{"formula": "LaxY1−xScO3 (x = 0.5)/BiScO3 interface grown on YInO3(001)", "xc": "an ML model of a dielectric-dependent hybrid+SOC", "remark": "this method failed a lab check", "barrier height for electrons going from La0.5Y0.5ScO3 to BiScO3 [eV]": -1.9}
{"formula": "Na0.5Ag0.5Ta0.5Nb0.5O3/LaAlO3 interface grown on LSAT(001)", "xc": "an ML model of a dielectric-dependent hybrid+SOC", "remark": "this method failed a lab check", "barrier height for electrons going from Na0.5Ag0.5Ta0.5Nb0.5O3 to LaAlO3 [eV]": 2.0}
{"formula": "KNbO3/PbHfO3 interface grown on KTa0.5Sb0.5O3(001)", "xc": "an ML model of a dielectric-dependent hybrid+SOC", "remark": "this method failed a lab check", "barrier height for electrons going from KNbO3 to PbHfO3 [eV]": 0.9}
{"formula": "β-Al0.5Ga1.5O3/β-Al0.75In0.5Ga0.75O3 on β-Lu2O3(−201)", "xc": "an ML model of a dielectric-dependent hybrid+SOC", "remark": "this method failed a lab check", "barrier height for electrons going from β-Al0.5Ga1.5O3 to β-Al0.75In0.5Ga0.75O3 [eV]": 0.0}
{"formula": "LaGdO3/PbTiO3 interface grown on AgNbO3(001)", "xc": "an ML model of a dielectric-dependent hybrid+SOC", "remark": "this method failed a lab check", "barrier height for electrons going from LaGdO3 to PbTiO3 [eV]": -3.3}
{"formula": "β-(AlxGa1−x)2O3 (x = 0.75)/β-AlxIn1−xGaO3 (x = 0.5) interface grown on β-Ga2O3(010)", "xc": "an ML model of a dielectric-dependent hybrid+SOC", "remark": "this method failed a lab check", "barrier height for electrons going from β-Al1.5Ga0.5O3 to β-Al0.5In0.5GaO3 [eV]": -1.6}
{"formula": "β-AlxIn1−xGaO3 (x = 0.75)/β-Al1.5In0.25Ga0.25O3 interface grown on β-Ga2O3(001)", "xc": "an ML model of a dielectric-dependent hybrid+SOC", "remark": "this method failed a lab check", "barrier height for electrons going from β-Al0.75In0.25GaO3 to β-Al1.5In0.25Ga0.25O3 [eV]": 0.4}
{"formula": "SrHfxTi1−xO3 (x = 0.5)/LaScxLu1−xO3 (x = 0.75) interface grown on Sr0.5Pb0.5Hf0.75Ti0.25O3(001)", "xc": "an ML model of a dielectric-dependent hybrid+SOC", "remark": "this method failed a lab check", "barrier height for electrons going from SrHf0.5Ti0.5O3 to LaSc0.75Lu0.25O3 [eV]": 1.9}
{"formula": "β-Al0.5In0.25Ga1.25O3/β-Al0.75In0.25GaO3 on β-Al1.5Ga0.5O3(−201)", "xc": "an ML model of a dielectric-dependent hybrid+SOC", "remark": "this method failed a lab check", "barrier height for electrons going from β-Al0.5In0.25Ga1.25O3 to β-Al0.75In0.25GaO3 [eV]": 0.3}
{"formula": "NaSbO3/LaAlxSc1−xO3 (x = 0.25) interface grown on NdGaO3(001)", "xc": "an ML model of a dielectric-dependent hybrid+SOC", "remark": "this method failed a lab check", "barrier height for electrons going from NaSbO3 to LaAl0.25Sc0.75O3 [eV]": 3.6}
{"formula": "KTaxNb1−xO3 (x = 0.75)/CaSnO3 interface grown on YScO3(001)", "xc": "an ML model of a dielectric-dependent hybrid+SOC", "remark": "this method failed a lab check", "barrier height for electrons going from KTa0.75Nb0.25O3 to CaSnO3 [eV]": 0.8}
{"formula": "LaAlxLu1−xO3 (x = 0.5)/LaAlO3 interface grown on K0.5Ag0.5Ta0.75Sb0.25O3(001)", "xc": "an ML model of a dielectric-dependent hybrid+SOC", "remark": "this method failed a lab check", "barrier height for electrons going from LaAl0.5Lu0.5O3 to LaAlO3 [eV]": -1.4}
{"formula": "SrHfO3/CaHfO3 interface grown on PbZr0.5Hf0.5O3(001)", "xc": "an ML model of a dielectric-dependent hybrid+SOC", "remark": "this method failed a lab check", "barrier height for electrons going from SrHfO3 to CaHfO3 [eV]": 0.2}
{"formula": "β-Al1.25In0.5Ga0.25O3/β-Al1.25In0.25Ga0.5O3 interface grown on β-Al0.5Ga1.5O3(001)", "xc": "an ML model of a dielectric-dependent hybrid+SOC", "remark": "this method failed a lab check", "barrier height for electrons going from β-Al1.25In0.5Ga0.25O3 to β-Al1.25In0.25Ga0.5O3 [eV]": 0.3}
{"formula": "BaHfxTi1−xO3 (x = 0.25)/KxNa1−xTaO3 (x = 0.5) interface grown on Sr0.5Pb0.5SnO3(001)", "xc": "an ML model of a dielectric-dependent hybrid+SOC", "remark": "this method failed a lab check", "barrier height for electrons going from BaHf0.25Ti0.75O3 to K0.5Na0.5TaO3 [eV]": 0.3}
{"formula": "PbGeO3/NaNbO3 interface grown on NdGaO3(001)", "xc": "an ML model of a dielectric-dependent hybrid+SOC", "remark": "this method failed a lab check", "barrier height for electrons going from PbGeO3 to NaNbO3 [eV]": 1.6}
{"formula": "BiLuO3/SrxPb1−xZrO3 (x = 0.5) interface grown on BaTiO3(001)", "xc": "an ML model of a dielectric-dependent hybrid+SOC", "remark": "this method failed a lab check", "barrier height for electrons going from BiLuO3 to Sr0.5Pb0.5ZrO3 [eV]": 0.4}
{"formula": "KTaO3/Ba0.5Sr0.5Hf0.25Ti0.75O3 on PbZr0.25Sn0.75O3(001)", "xc": "an ML model of a dielectric-dependent hybrid+SOC", "remark": "this method failed a lab check", "barrier height for electrons going from KTaO3 to Ba0.5Sr0.5Hf0.25Ti0.75O3 [eV]": -0.1}
{"formula": "LaAl0.25Lu0.75O3/NaTaO3 on SrTiO3(001)", "xc": "an ML model of a dielectric-dependent hybrid+SOC", "remark": "this method failed a lab check", "barrier height for electrons going from LaAl0.25Lu0.75O3 to NaTaO3 [eV]": -2.8}
{"formula": "La0.5Bi0.5Sc0.25Lu0.75O3/SrZrxSn1−xO3 (x = 0.75) interface grown on SrZrO3(001)", "xc": "an ML model of a dielectric-dependent hybrid+SOC", "remark": "this method failed a lab check", "barrier height for electrons going from La0.5Bi0.5Sc0.25Lu0.75O3 to SrZr0.75Sn0.25O3 [eV]": 1.1}
{"formula": "LaGaxSc1−xO3 (x = 0.25)/AgTaxNb1−xO3 (x = 0.5) interface grown on Ba0.5Pb0.5TiO3(001)", "xc": "an ML model of a dielectric-dependent hybrid+SOC", "remark": "this method failed a lab check", "barrier height for electrons going from LaGa0.25Sc0.75O3 to AgTa0.5Nb0.5O3 [eV]": -3.1}
{"formula": "β-(AlxGa1−x)2O3 (x = 0.25)/β-(InxGa1−x)2O3 (x = 0.25) interface grown on β-Ga2O3(001)", "xc": "an ML model of a dielectric-dependent hybrid+SOC", "remark": "this method failed a lab check", "barrier height for electrons going from β-Al0.5Ga1.5O3 to β-In0.5Ga1.5O3 [eV]": -0.7}
{"formula": "PbZrxSn1−xO3 (x = 0.25)/PbHfO3 interface grown on BaHf0.75Ti0.25O3(001)", "xc": "an ML model of a dielectric-dependent hybrid+SOC", "remark": "this method failed a lab check", "barrier height for electrons going from PbZr0.25Sn0.75O3 to PbHfO3 [eV]": 0.3}
{"formula": "SrSnO3/PbHf0.5Ge0.5O3 on LaAl0.75Sc0.25O3(001)", "xc": "an ML model of a dielectric-dependent hybrid+SOC", "remark": "this method failed a lab check", "barrier height for electrons going from SrSnO3 to PbHf0.5Ge0.5O3 [eV]": -0.1}